Estimates for ideal, clean interfaces

Calculations on Fm-3m PmPo(100) on I-42m V3S(110) with ML-r2SCAN+rVV10 yield a work of separation W_sep of 1.8 J/m^2.

With ML-r2SCAN+rVV10, we obtain for C2/c Cu₆Sn₅ (001)/Pm3̄m LaAlO₃ (110) (remark: this method failed a lab check: work of separation) a work of separation W_sep of 1 J/m^2.

With ML-r2SCAN+rVV10, we obtain for Pm3̄m ScPt (111)/Fm3̄m Li₂O (111) (remark: this method failed a lab check: work of separation) a work of separation W_sep of 1.1 J/m^2.

With ML-r2SCAN+rVV10, we obtain for I4/mmm In (101)/P6/mmm LaZn₅ (101̄0) a work of separation W_sep of 1.8 J/m^2.

Calculations on the Cd (0001)/CrB-type TaB (101) interface with ML-r2SCAN+rVV10 (remark: this method has passed no lab check, and failed one on pairs that react) yield a work of separation W_sep of 2.2 J/m^2.

Calculations on P6₃/mmc Zr (0001)/Fm3̄m SrF₂ (110) with ML-r2SCAN+rVV10 (remark: this method failed a lab check: work of separation) yield a work of separation W_sep of 0.8 J/m^2.

With ML-r2SCAN+rVV10, we obtain for Fm3̄m Co₂MnAl (100)/F4̄3m GaP (100) (remark: this method failed a lab check: work of separation) a work of separation W_sep of 3.1 J/m^2.

With ML-r2SCAN+rVV10, we obtain for Pm-3m SmRh(110) on Fm-3m LaBi(100) a work of separation W_sep of 1.5 J/m^2.

With ML-r2SCAN+rVV10, we obtain for Im3̄m Cr (110)/I4/mmm Th₂N₂Te (103) (remark: this method failed a lab check: work of separation) a work of separation W_sep of 1.9 J/m^2.

Calculations on P63/mmc AgAlO2(10-10) on P-3m1 Ba3MgNb2O9(10-12) with ML-r2SCAN+rVV10 yield a work of separation W_sep of 1.2 J/m^2.

Calculations on P6₃/mmc Mo₂GaC (0001)/Pm3̄m ScPt₃ (111) with ML-r2SCAN+rVV10 yield a work of separation W_sep of 4.7 J/m^2.

With ML-r2SCAN+rVV10, we obtain for C2/m Ni3Sn4(20-1) on I4/mmm Ca4P2O(101) (remark: this method failed a lab check: work of separation) a work of separation W_sep of 1.2 J/m^2.